Estimates, from a fitted model

# ML-estimated refractive index n; ML-estimated average atomic volume [Å³]; ML-estimated formation energy [eV/atom]; ML-estimated bulk modulus K [GPa]; ML-estimated low-frequency dielectric constant
La2Ti2Se2O5 is 2.7 16.61 -3.13 98 36.0
NClO7F4 is 1.5 14.05 -0.35 10.8 3.83
Ni0.0095Zn0.0536Zr0.063Ga0.874N is 2.4 11.80 -0.73 188 11.3
RbCl0.96F0.04 is 1.5 35.2 -2.26 17.0 4.92
K0.7Li0.3H2AsO4 is 1.5 12.53 -1.55 28.5 6.3
Zn2As3C3H14Br2O12 is 1.7 11.60 -0.93 20.2 5.6
Rb2CuH4I2.8Cl1.2O2 is 1.8 22.8 -1.15 14.8 5.6
K3Na3Al2F12 (space group Ia-3d) is 1.4 13.64 -3.47 46.6 6.3
MgTe2H2O8 is 1.8 10.66 -1.43 79 10.3
VTlCa3O7 is 2.0 13.64 -2.66 100 13.1
Cl9LaRb2Se is 1.8 30.1 -1.72 14.6 7.0
H26I12O15Sn4 is 1.9 17.48 -0.89 13.5 6.1
cubic Sc5Sm3O12 (space group Ia-3d) is 2.0 12.78 -3.90 169 17.7
Ba0.0552Pb0.4968Cd0.273Sr0.175F2 is 1.7 15.82 -2.77 63 18.3
Al0.43Au0.57N is 3.5 11.59 -0.32 186 14.0
orthorhombic SmPrO3 (space group Pnma) is 2.1 15.35 -3.76 141 25.2